Values estimated by a neural network for possibly hypothetical materials

Compound & Symmetry & Method & Remark & Estimated band gap [eV] \\
\hline
Ru$_4$Al$_3$P & Pmmm, orthorhombic & ML-r²SCAN & - & 0.00 \\
Cd6RhO8 & Fm-3m & ML-r²SCAN & - & 0.00 \\
NdFe4Ga8 & I4/mmm & ML-r²SCAN & 4f levels left out & 0.00 \\
AlAsSe & Pnma, orthorhombic & ML-r²SCAN & - & 1.46 \\
La$_4$Zn$_2$Re$_3$O$_3$ & P-3m1, trigonal & ML-revTPSS & - & 0.00 \\
GaSnTaO6 & P42nm & ML-r²SCAN & - & 2.95 \\
Pd$_5$AgSe & P4/mmm, tetragonal & ML-r²SCAN & - & 0.00 \\
CsLaSeS & P2$_1$/c, monoclinic & ML-r2SCAN+rVV10 & - & 2.46 \\
MgLaV10 & Pmmm & ML-r²SCAN & - & 0.00 \\
Mn4CrTe8 & C2/m & ML-r2SCAN+rVV10 & - & 0.00 \\
CsIn$_3$Cu$_3$Sn$_3$Se$_6$ & C222, orthorhombic & ML-r2SCAN+rVV10 & - & 0.00 \\
Ho$_5$Hf$_{15}$Pt$_{12}$ & P6$_3$/mcm, hexagonal & ML-r²SCAN & 4f levels left out & 0.00 \\